Machine-learning estimates, not calculations

Crystal  Space group  System  Method  Migration barrier [eV]
hexagonal lanthana  -  interstitial tantalum diffusion, q = +3  estimated r2SCAN meta-GGA  1.92
bulk 2H-molybdenum disulphide  -  interstitial ruthenium diffusion, q = 0  surrogate r2SCAN meta-GGA  1.38
tetragonal zirconium dioxide  -  interstitial germanium diffusion, q = 0  ML-HSE06 hybrid DFT  1.35
zinc blende ZnS  -  interstitial gallium diffusion, q = +1  estimated HSE06 hybrid DFT  0.97
wurtzite gallium nitride  -  interstitial oxygen diffusion, q = +2  ML-HSE06 hybrid DFT  2.17
rock salt magnesium oxide  -  chlorine–vacancy pair moving on the oxygen sublattice, q = +1  ML-r2SCAN meta-GGA  4.77
4H-silicon carbide  -  barium–vacancy pair moving on the carbon sublattice, q = 0  surrogate r2SCAN meta-GGA  4.49
rutile germania  -  interstitial sulfur diffusion, q = +2  estimated r2SCAN meta-GGA  1.6
BeO  P63mc  Ti migration by the interstitial mechanism, wurtzite, charge +3  ML-r2SCAN meta-GGA  1.8
cuprite copper(I) oxide  -  interstitial antimony diffusion, q = -1  ML-HSE06 hybrid DFT  0.57
ordered crystalline IGZO  -  interstitial calcium diffusion, q = +2  ML-r2SCAN meta-GGA  1.16
zinc blende ZnTe  -  scandium–vacancy pair moving on the zinc sublattice, q = -1  estimated r2SCAN meta-GGA  1.35
YOF  R-3m  La migration by the interstitial mechanism, rhombohedral, charge +3  surrogate HSE06 hybrid DFT  2.33
SnO2  P42/mnm  Re migration by the interstitial mechanism, rutile, charge +5  estimated r2SCAN meta-GGA  1.83
zinc blende cadmium telluride  -  nitrogen–vacancy pair moving on the tellurium sublattice, q = -1  surrogate HSE06 hybrid DFT  1.93
WSe2  P63/mmc  Ga migration by the interstitial mechanism, bulk 2H, charge +1  ML-predicted r2SCAN meta-GGA  1.46
rutile titanium dioxide  -  interstitial zirconium diffusion, q = +2  ML-HSE06 hybrid DFT  1.71
InGaAs2  P-4m2  Co migration by the interstitial mechanism, ordered zinc-blende, charge 0  ML-predicted HSE06 hybrid DFT  0.3
diamond-cubic germanium  -  interstitial fluorine diffusion, q = +1  surrogate HSE06 hybrid DFT  1.53
SiO2  P3221  Se migration by the vacancy mechanism, α-quartz, on O's site, paired with a vacancy of O, charge 0  surrogate r2SCAN meta-GGA  4.78
θ-aluminum oxide  -  silver–vacancy pair moving on the aluminum sublattice, q = -4  surrogate HSE06 hybrid DFT  2.36
zircon-type hafnium silicate  -  interstitial germanium diffusion, q = +2  ML-predicted r2SCAN meta-GGA  1.01
β-gallium(III) oxide  -  sodium–vacancy pair moving on the gallium sublattice, q = -5  ML-predicted r2SCAN meta-GGA  1.96
tetragonal tin monoxide  -  interstitial arsenic diffusion, q = +1  ML-predicted r2SCAN meta-GGA  0.81
zinc blende gallium antimonide  -  interstitial ruthenium diffusion, q = 0  estimated HSE06 hybrid DFT  0.77
ZrSiO4  I41/amd  Se migration by the interstitial mechanism, zircon-type, charge +2  ML-r2SCAN meta-GGA  0.96
rock salt zirconium nitride  -  ruthenium–vacancy pair moving on the nitrogen sublattice  ML-estimated r2SCAN meta-GGA  3.92
bixbyite indium(III) oxide  -  interstitial antimony diffusion, q = +1  ML-estimated r2SCAN meta-GGA  1.22
Y2O3  Ia-3  Mn migration by the interstitial mechanism, bixbyite, charge +1  surrogate r2SCAN meta-GGA  0.8